This document contains no calculations or measurements, only machine-learned estimates of what each named method would give. Some random noise has been added.

If surrogate HSE06 is used for a vacancy whose nearest neighbours include two Bi in germanium after capturing an extra Cu atom between lattice sites (remark: all defects neutral), the resulting binding energy of the added interstitial is 2.3 eV.
The pairwise binding energy for a defect pair in α-Al2O3 with one Ti atom in place of a host Al atom next to an interstitial Mo atom (remark: all defects neutral), according to surrogate HSE06, is 2.6 eV.
If you need the pair binding strength (energy by which the neutral pair lies below its separate neutral constituents) for the first-neighbour pair formed by substitutional Au on the Ti site and a single Ti vacancy in rutile TiO2, surrogate HSE06 gives 0.9 eV.
For a system consisting of interstitial O next to a substitutional Mg atom in silicon (remark: all defects neutral), the surrogate HSE06 binding energy is 1.4 eV.
